Output of a DFT surrogate for known or invented materials

Crystal & Method & Remark & Density (d) [g/cm^3] \\
\hline
a-Sn0.15B0.08Se0.77 & ML-r²SCAN+rVV10 & a learned potential made the glass & 4.44 \\
Zr0.49Ca0.31Cu0.2 metallic glass & ML-DFT-r2SCAN & a learned potential made the glass & 4.39 \\
a-B0.42Si0.31Ge0.27O1.79 & ML-r²SCAN+rVV10 & a learned potential made the glass & 2.51 \\
amorphous Al82Ta14Hf4 oxide & ML-r²SCAN+rVV10 & a learned potential made the glass & 4.54 \\
amorphous zirconium titanium oxynitride (Ti/(Zr+Ti) = 0.14, N/(N+O) = 0.43) & ML-r²SCAN+rVV10 & a learned potential made the glass & 5.44 \\
amorphous Cu91Ba9 oxide & ML-r²SCAN+rVV10 & a learned potential made the glass & 5.58 \\
a-Co0.58B0.25P0.17 & ML-DFT-r2SCAN & a learned potential made the glass & 7.33 \\
amorphous hafnium zirconium oxynitride (Zr/(Hf+Zr) = 0.21, N/(N+O) = 0.46) & ML-r²SCAN+rVV10 & a learned potential made the glass & 9.13 \\
amorphous zirconium hafnium oxynitride (Hf/(Zr+Hf) = 0.34, N/(N+O) = 0.2) & ML-r²SCAN+rVV10 & a learned potential made the glass & 7.00 \\
Ca0.65Ga0.22Mo0.09W0.04 metallic glass & ML-DFT-r2SCAN & a learned potential made the glass & 2.75 \\
a-Ni0.04P0.08S0.88 & ML-r²SCAN+rVV10 & a learned potential made the glass & 2.08 \\
a-Ag0.1Ge0.12Si0.65Te0.13 & ML-r²SCAN+rVV10 & a learned potential made the glass & 4.49 \\